Neural-network predictions for real and hypothetical materials (not first-principles results)

[ML-r²SCAN+rVV10 with HSE06 band edges] Al4SbAs3 [P-43m], Si on Sb's site (remark: further charges may be stable): transition level above valence band (0/-1) = 0.1 eV
[ML-HSE06 + spin-orbit coupling] interface of In0.5625Al0.0625Ga0.375P with gallium phosphide (substrate: AlP(001)) (remark: this method failed a lab check): hole barrier from the first layer into the second = 0.2 eV
[ML-r²SCAN] CaGa on amorphous Al2O3 (remark: a learned potential made the glass; this method failed a lab check): effective work function = 3.3 eV
[ML-PBEsol, from the Fermi surface] Pd9Ga7Sb9 [P4/mmm]: mean plasma frequency = 4.2 eV
[ML-r²SCAN] CuPd2Sc3 [P-3m1]: formation energy = -0.7 eV per atom
[ML-HSE] Ta4HfSr3O15 [P4/mbm]: predicted band gap = 4.0 eV
[ML-HSE] lithium terbium tetraphosphate [C2/c] (remark: 4f levels left out): predicted band gap = 8.0 eV
[ML-r²SCAN and r²SCAN+rVV10] ordered Ba0.625Ca0.375Se [R-3m]: static dielectric constant = 12